Estimated by a model fitted to DFT

{"compound": "alpha-Al2O3", "system": "Be-Cl pair (Be_{Al}–Cl_{O})", "method": "estimated HSE06", "remark": "shallow levels aren't counted", "(+/0) charge transition level above the VBM [eV]": 0.83}
{"compound": "anatase (TiO2)", "system": "Ca-Te pair (Ca_{Ti}–Te_{O})", "method": "surrogate HSE06", "remark": "shallow levels aren't counted", "(4+/2+) charge transition level above the VBM [eV]": 1.66}
{"compound": "4H-SiC", "space_group": "P63mc", "system": "O-Be pair (O_{C}–Be_{i})", "method": "surrogate HSE06", "remark": "shallow levels aren't counted", "(2+/+) charge transition level above the VBM [eV]": 2.01}
{"compound": "cubic Y2O3", "system": "Fe-Ta pair (Fe_{Y}–Ta_{Y})", "method": "ML-predicted HSE06", "pairing energy for (Fe_{Y}–Ta_{Y})⁺ formed from Fe_{Y}⁻ + Ta_{Y}²⁺ (positive = bound) [eV]": 0.89}
{"compound": "cubic ZnS", "space_group": "F-43m", "system": "Br interstitial migration, zinc-blende, charge state +1", "method": "estimated r2SCAN", "migration barrier [eV]": 0.61}
{"compound": "diamond (C)", "system": "O-C pair (O_{C}–C_{i})", "method": "ML-estimated HSE06", "remark": "shallow levels aren't counted", "(+/0) charge transition level above the VBM [eV]": 1.33}
{"compound": "GaN", "system": "gallium divacancy (Vac_{Ga}–Vac_{Ga})", "method": "estimated HSE06", "pairing energy for (Vac_{Ga}–Vac_{Ga})⁻ formed from Vac_{Ga}⁻ + Vac_{Ga}⁰ (positive = bound) [eV]": 1.04}
{"compound": "GaP", "system": "Ca interstitial migration, charge state +2", "method": "ML-r2SCAN", "migration barrier [eV]": 1.46}
{"compound": "alpha-quartz GeO2", "system": "Ga-Fe pair (Ga_{Ge}–Fe_{i})", "method": "estimated HSE06", "remark": "shallow levels aren't counted", "(0/−) charge transition level below the CBM [eV]": 0.76}
{"compound": "CuAu-I ordered InGaAs2", "space_group": "P-4m2", "system": "Cl-Se pair (Cl_{As}–Se_{As}), ordered mixed crystal", "method": "surrogate HSE06", "pairing energy for (Cl_{As}–Se_{As})⁺ formed from Cl_{As}⁰ + Se_{As}⁺ (positive = bound) [eV]": 0.22}
{"compound": "tetragonal ZrSiO4", "space_group": "I41/amd", "system": "Ag interstitial migration, zircon-type, charge state 0", "method": "ML-predicted r2SCAN", "migration barrier [eV]": 0.06}
{"compound": "bixbyite In2O3", "space_group": "Ia-3", "system": "Ga on In's site next to Li on In's site", "method": "ML-estimated HSE06", "remark": "shallow levels aren't counted", "(−/2−) charge transition level above the VBM [eV]": 1.43}
{"compound": "zinc-blende SiGe", "system": "Ag-Sc pair (Ag_{Si}–Sc_{Ge}), ordered mixed crystal", "method": "ML-HSE06", "pairing energy for Fermi energy at mid-gap (positive = bound) [eV]": 0.45}
{"compound": "AlN", "system": "As-Ti pair (As_{N}–Ti_{Al})", "method": "surrogate HSE06", "remark": "shallow levels aren't counted", "(3+/2+) charge transition level above the VBM [eV]": 0.22}
{"compound": "monoclinic HfZrO4", "space_group": "Pc", "system": "Mn-Sc pair (Mn_{Zr}–Sc_{Hf}), ordered mixed crystal", "method": "estimated HSE06", "remark": "shallow levels aren't counted", "(0/−) charge transition level above the VBM [eV]": 1.28}
{"compound": "monoclinic ZrO2", "space_group": "P21/c", "system": "Be on Zr's site next to C on O's site", "method": "estimated HSE06", "pairing energy for Fermi energy at mid-gap (positive = bound) [eV]": 4.51}
{"compound": "diamond cubic Si", "space_group": "Fd-3m", "system": "N on Si's site next to Pd on Si's site", "method": "ML-HSE06", "remark": "shallow levels aren't counted", "(0/−) charge transition level above the VBM [eV]": 0.62}
{"compound": "GaAs", "system": "S-F pair (S_{As}–F_{i})", "method": "estimated HSE06", "pairing energy for neutral defects (positive = bound) [eV]": 1.79}
{"compound": "ZnO", "system": "Ti interstitial migration, charge state +4", "method": "ML-predicted HSE06", "migration barrier [eV]": 1.56}
{"compound": "wurtzite BeO", "system": "Lu-O pair (Lu_{Be}–O_{i})", "method": "estimated HSE06", "remark": "shallow levels aren't counted", "(2+/+) charge transition level above the VBM [eV]": 0.28}
{"compound": "cubic BN", "space_group": "F-43m", "system": "Hf-vacancy pair (Hf_{B}–Vac_{B})", "method": "estimated HSE06", "remark": "shallow levels aren't counted", "(0/−) charge transition level above the VBM [eV]": 2.55}
{"compound": "monoclinic HfO2", "system": "F-Ni pair (F_{O}–Ni_{i})", "method": "ML-predicted HSE06", "remark": "shallow levels aren't counted", "(2+/+) charge transition level above the VBM [eV]": 2.94}
{"compound": "beta-Si3N4", "space_group": "P63/m", "system": "C-P pair (C_{N}–P_{N})", "method": "ML-predicted HSE06", "remark": "shallow levels aren't counted", "(2+/+) charge transition level above the VBM [eV]": 0.52}
{"compound": "GaSb", "system": "Mn-Li pair (Mn_{Ga}–Li_{i})", "method": "estimated HSE06", "pairing energy for (Mn_{Ga}–Li_{i})⁰ formed from Mn_{Ga}⁻ + Li_{i}⁺ (positive = bound) [eV]": 0.39}